Machine-learning estimates, not calculations

When the Nb–Nb complex (Nb$_{B}$–Nb$_{B}$) in hexagonal boron nitride is calculated with ML-estimated DFT-HSE06 (remark: shallow levels aren't counted), the transition level ε(4+/2+) measured from the VBM is 0.64 eV. We ran ML-estimated DFT-HSE06 on the S–Ca complex (S$_{O}$–Ca$_{Zr}$) in ordered Hf$_{0.5}$Zr$_{0.5}$O$_2$ (Pc, no. 7) (an ordered alloy) and found that its complex binding energy (neutral pair from neutral constituents, positive = bound) is 3.06 eV. When the O–W complex (O$_{i}$–W$_{Si}$) in 3C-carborundum (F$\bar{4}$3m, no. 216) is calculated with surrogate DFT-HSE06, the complex binding energy (W$_{Si}^{0}$ + O$_{i}^{0}$ ⇌ (W$_{Si}$–O$_{i}$)$^{0}$, positive = bound) is 0.66 eV. We ran surrogate DFT-HSE06 on a vacancy of Hf next to interstitial Cu in monoclinic HfO2 (P21/c) and found that its complex binding energy (V$_{Hf}^{0}$ + Cu$_{i}^{2+}$ ⇌ (V$_{Hf}$–Cu$_{i}$)$^{2+}$, positive = bound) is 1.86 eV. We ran estimated DFT-r2SCAN on the Ta–vacancy pair moving on the Al sublattice in θ-aluminium oxide (C2/m, no. 12) (charge state -1) and found that its migration barrier is 2.83 eV. We ran ML-predicted DFT-r2SCAN on interstitial Ru diffusion in monoclinic zirconium oxide (P2$_1$/c, no. 14) (charge state +2) and found that its migration barrier is 3.51 eV. When B migration by the vacancy mechanism in CdTe (F-43m) (zinc-blende, on Cd's site, paired with a vacancy of Cd, charge -1) is calculated with ML-predicted DFT-r2SCAN, the migration barrier is 1.98 eV. When interstitial C diffusion in zinc(II) selenide (charge state -2) is calculated with ML-DFT-r2SCAN, the migration barrier is 1.06 eV. When the N–Pd complex (N$_{i}$–Pd$_{Si}$) in elemental silicon is calculated with estimated DFT-HSE06, the complex binding energy (Pd$_{Si}^{-}$ + N$_{i}^{0}$ ⇌ (Pd$_{Si}$–N$_{i}$)$^{-}$, positive = bound) is 1.5 eV. We ran estimated DFT-HSE06 on the P–Ge complex (P$_{Si}$–Ge$_{Si}$) in α-quartz silicon dioxide (P3$_2$21, no. 154) and found that its complex binding energy (neutral pair from neutral constituents, positive = bound) is 0.66 eV. When the Mg–C complex (Mg$_{Si}$–C$_{Si}$) in beta-trisilicon tetranitride is calculated with estimated DFT-HSE06, the complex binding energy (neutral pair from neutral constituents, positive = bound) is 1.6 eV. When the W–K complex (W$_{Zn}$–K$_{In}$) in indium gallium zinc oxide (P2/m, no. 10) (an ordered alloy) is calculated with ML-DFT-HSE06, the complex binding energy (K$_{In}^{2-}$ + W$_{Zn}^{4+}$ ⇌ (K$_{In}$–W$_{Zn}$)$^{2+}$, positive = bound) is 2.33 eV. When the vacancy–K complex (V$_{O}$–K$_{Sc}$) in cubic scandium(III) oxide is calculated with surrogate DFT-HSE06, the complex binding energy (neutral pair from neutral constituents, positive = bound) is 7.02 eV. When the Nb–Nb complex (Nb$_{W}$–Nb$_{W}$) in 2H-tungsten(IV) selenide (P6$_3$/mmc, no. 194) is calculated with ML-DFT-HSE06, the complex binding energy (neutral pair from neutral constituents, positive = bound) is -0.16 eV. We ran ML-estimated DFT-HSE06 on the Hf–Al complex (Hf$_{Mo}$–Al$_{Mo}$) in 2H-molybdenum(IV) sulfide (P6$_3$/mmc, no. 194) (remark: shallow levels aren't counted) and found that its transition level ε(−/2−) measured from the VBM is 0.41 eV. We ran ML-estimated DFT-HSE06 on the S–As complex (S$_{O}$–As$_{O}$) in hexagonal lanthanum(III) oxide and found that its complex binding energy (neutral pair from neutral constituents, positive = bound) is 0.67 eV. When the K–Ti complex (K$_{i}$–Ti$_{Ga}$) in beta-gallia (C2/m, no. 12) is calculated with ML-predicted DFT-HSE06, the complex binding energy (Fermi energy at the conduction band edge, positive = bound) is 0.07 eV. We ran ML-DFT-HSE06 on the Mn–Ga complex (Mn$_{i}$–Ga$_{Zn}$) in zinc(II) oxide and found that its complex binding energy (neutral pair from neutral constituents, positive = bound) is 0.09 eV. We ran surrogate DFT-HSE06 on the Na–Cu complex (Na$_{Ca}$–Cu$_{Ca}$) in alpha-calcium difluoride and found that its complex binding energy (Cu$_{Ca}^{0}$ + Na$_{Ca}^{-}$ ⇌ (Cu$_{Ca}$–Na$_{Ca}$)$^{-}$, positive = bound) is 0.29 eV. When the Be–Ga complex (Be$_{i}$–Ga$_{Al}$) in aluminium nitride is calculated with ML-DFT-HSE06 (remark: shallow levels aren't counted), the transition level ε(2+/0) measured from the VBM is 3.79 eV. When the vacancy–Te complex (V$_{N}$–Te$_{N}$) in gallium(III) nitride is calculated with ML-estimated DFT-HSE06, the complex binding energy (Te$_{N}^{+}$ + V$_{N}^{0}$ ⇌ (Te$_{N}$–V$_{N}$)$^{+}$, positive = bound) is 1.05 eV. When La on Ga's site next to Ti on Ga's site in zinc-blende GaP (F-43m) is calculated with ML-predicted DFT-HSE06, the complex binding energy (Fermi energy at the valence band edge, positive = bound) is 0.23 eV. When interstitial Ta diffusion in gallium(III) antimonide (charge state +1) is calculated with ML-DFT-r2SCAN, the migration barrier is 1.46 eV. We ran estimated DFT-HSE06 on the Cr–Ti complex (Cr$_{i}$–Ti$_{C}$) in diamond (carbon) (remark: shallow levels aren't counted) and found that its transition level ε(−/2−) measured from the VBM is 5.29 eV. We ran ML-predicted DFT-HSE06 on Ag on In's site next to Cl on O's site in bixbyite In2O3 (Ia-3) and found that its complex binding energy (Ag$_{In}^{+}$ + Cl$_{O}^{+}$ ⇌ (Ag$_{In}$–Cl$_{O}$)$^{2+}$, positive = bound) is 0.17 eV. When the F–La complex (F$_{i}$–La$_{Si}$) in hafnon (hafnium orthosilicate) is calculated with ML-DFT-HSE06, the complex binding energy (La$_{Si}^{-}$ + F$_{i}^{0}$ ⇌ (La$_{Si}$–F$_{i}$)$^{-}$, positive = bound) is 1.09 eV.